A fitted model's guesses (not first-principles results)

Q: What does ML-r2SCAN+rVV10 give for C₂₂H₂₆Br₂S₂Te₂ in #2?
A: The single-crystal elastic constant C66 is 6.2 GPa.

Task: estimate the ML-r²SCAN result for La₂FeSi₄ in #38.
Answer: single-crystal elastic constant C66 62.0 GPa

Task: estimate the ML-r²SCAN result for GePd₃Pb₅O₁₂F₄ in #2.
Answer: single-crystal elastic constant C66 28.9 GPa

Task: estimate the ML-r²SCAN result for Ba₂Cu₂S₃ in #12.
Answer: single-crystal elastic constant C66 18.6 GPa